{"compound": "Ba2SrMg17Ag7Sn35", "space_group": "I-42m", "method": "ML-r2SCAN meta-GGA", "G-modulus [GPa]": 17.9}
{"compound": "hexagonal Pb2CdSn2S7", "space_group": "P-6m2", "system": "at 300 K", "method": "ML-r2SCAN+rVV10", "isotope-pure lattice thermal conductivity (LTC) [W/mK]": 1.45}
{"compound": "Pt3Mo on amorphous ZrO2 with 7 O/nm² between them", "method": "ML-r2SCAN meta-GGA", "remark": "a learned potential made the glass", "work of adhesion W_ad for rigid separation [J/m2]": 2.81}
{"compound": "crystalline Re on top of a-HfSiO4, interfacial oxygen 7 nm⁻²", "method": "ML-r2SCAN meta-GGA", "remark": "a learned potential made the glass; this method failed a lab check", "effective work function [eV]": 5.36}
{"compound": "SrTaF7", "space_group": "P21/m", "method": "ML-r2SCAN meta-GGA", "heat of formation [eV atom⁻¹]": -3.81}
{"compound": "Fm-3m TiC(100) on I-42d ZnSnP2(100)", "method": "ML-r2SCAN+rVV10", "remark": "this method failed a lab check", "ideal work of separation (W_sep) [J/m2]": 1.06}
{"compound": "junction between In0.9375Al0.0625As0.9375Sb0.0625 and InGaAs (In content 31.25%) on InP(001)", "method": "ML-HSE06+SOC", "remark": "this method failed a lab check", "CBO (second layer − the first layer) [eV]": 0.12}
{"compound": "tetragonal RbBa2GeO4F", "space_group": "I4/mcm", "method": "ML-r2SCAN meta-GGA", "remark": "without LO-TO splitting", "top zone-centre optical mode [1/cm]": 731}
{"compound": "boron in nickel at 900 K", "method": "ML-r2SCAN meta-GGA", "grain boundary segregation free energy [eV]": -1.58}
{"compound": "trigonal Ga3Al2N5", "space_group": "P3m1", "system": "(11-20) facet", "method": "ML-r2SCAN+rVV10", "surface energy γ [J/m2]": 2.42}
{"compound": "triclinic C16H15N3O", "space_group": "P-1", "method": "ML-HSE06 hybrid DFT", "predicted E_g [eV]": 3.49}
{"compound": "CdGeAs2", "space_group": "I-42d", "system": "As on Ge's site, in the growth that favours it most", "method": "ML-r2SCAN+rVV10 with HSE06 band edges", "remark": "further charges may be stable", "formation energy with the Fermi level at midgap [eV]": 0.60}
{"compound": "amorphous La6As8Bi52S34", "method": "ML-r2SCAN+rVV10", "remark": "a learned potential made the glass", "Young's modulus [GPa]": 29.2}
{"compound": "amorphous As28Ge5Bi5Te62", "method": "ML-r2SCAN meta-GGA", "remark": "a learned potential made the glass", "ε(0)": 27.5}
{"compound": "rhombohedral Nb6AlCu3Tc7Pt4", "space_group": "R-3", "method": "ML-r2SCAN meta-GGA", "G-modulus [GPa]": 98}
{"compound": "orthorhombic Ta3V3Sb2O20", "space_group": "Ibam", "method": "ML-r2SCAN+rVV10", "hole mass [m₀]": 4.4}
{"compound": "monoclinic Bi2FeTiO6", "space_group": "P2_1/c", "method": "ML-r2SCAN+U and HSE06", "electronic dielectric constant": 6.42}
{"compound": "trigonal Al6Ga4Sn5Te5", "space_group": "P-3m1", "system": "(0001) facet, from the bulk band edges", "method": "ML-r2SCAN+rVV10", "ionization potential (IP) [eV]": 4.49}
{"compound": "orthorhombic UIr", "space_group": "Cmcm", "system": "(010) facet", "method": "ML-r2SCAN meta-GGA", "adsorption energy of OH calculated with the r²SCAN functional [eV]": -1.53}
{"compound": "VOBr", "space_group": "Pmmn", "system": "at 300 K", "method": "ML-r2SCAN+U+rVV10", "isotope-pure lattice thermal conductivity (LTC) [W/mK]": 11.6}
{"compound": "junction between AlGaSb (Al content 18.75%) and CdSeTe (Te content 6.25%) on InP(001)", "method": "ML-HSE06+SOC", "remark": "this method failed a lab check", "VBO (first layer − the second layer) [eV]": 1.40}
{"compound": "tetragonal V5Al3", "space_group": "I4/mcm", "method": "ML-revTPSS", "predicted E_g [eV]": 0.00}
{"compound": "LiCuPO4", "space_group": "Cmcm", "method": "ML-r2SCAN, quasi-harmonic to first order", "α_V/3 at room temperature (r2SCAN) [ppm/°C]": 14.4}
{"compound": "rhombohedral cadmium tellurite", "space_group": "R3m", "system": "(11-20) facet", "method": "ML-r2SCAN meta-GGA", "ionization potential (IP) [eV]": 6.34}